Estimates, from a fitted model

ML-estimated band gap [eV]
ZrO1.12Se0.88: 2.43
Cu(PF6)2: 4.50
Ag3Pb0.95Sn0.05Sb3S7: 1.42
Ba3In2As4O16: 3.55
Cs2In6Si3O14: 3.78
SmBSb1.95Nb0.05O8: 3.53
Ca2Zr2As2PbO10 (C2/m, no. 12): 3.40
Co2Ge0.95Pb0.05O4: 3.08
Cs2Ni3(P2S7)2: 1.87
Te0.75Se0.25: 0.66
Cd2As1.1Sb0.9S5 (P21, no. 4): 2.03
BVSe4: 1.09
Cs2Cd0.1Hg5.9S7: 1.62
Lu2Ti3Ag2O10: 2.84
GeS0.91Se0.09: 1.55
CsZn1.12W0.88O6: 3.64
Ba4Ga2Te2Se5: 1.95
SnICl: 3.06
FeAs0.9Si0.1Se: 0.24
NaPSe3: 2.16
Mo0.26W0.74S0.4Se1.6: 1.73
BaSnIrS4: 1.83
Sn0.95Co0.05O: 1.44
InCu0.2Ag0.8GeTe4 (I-4): 0.74